Surrogate-model predictions

* V (110) bonded to monoclinic tungsten trioxide-structured WO3 (010): ML-predicted r²SCAN+rVV10 (remark: this method failed a lab check: a work of adhesion's change between two substrates) work of separation 2.99 J m-2
* P4/mmm BaNb4O6(100) on F-43m GaN(110): ML-predicted r²SCAN+rVV10 (remark: this method failed a lab check: work of separation) work of separation 2.1 J m-2
* TbMg (100) on a δ-NbN (100) substrate: ML-predicted r²SCAN+rVV10 work of separation 2.47 J m-2
* Pmmn Cu3Sn(021) on Im-3m Cr(100): ML-predicted r²SCAN+rVV10 work of separation 2.73 J m-2